Estimated by a model fitted to DFT

HfZrO4 (space group Pc), substitutional Ca on the Zr sublattice next to In at a Zr site, an ordered alloy / surrogate HSE06 / equilibrium binding energy at mid-gap: -0.26 eV
4H-SiC, F on C's site next to interstitial C / ML-estimated HSE06 / neutral-state association energy: 4.99 eV
β-Ga2O3 (space group C2/m), C_O-N_O pair / ML-estimated HSE06 / binding energy with the Fermi level at the conduction band's bottom: 0.42 eV
wurtzite BeO (space group P63mc), 1NN complex of Y occupying one Be site with an interstitial Li atom / ML-predicted HSE06 (remark: shallow levels aren't counted) / 0/-2 charge-state transition energy above the VBM: 8.94 eV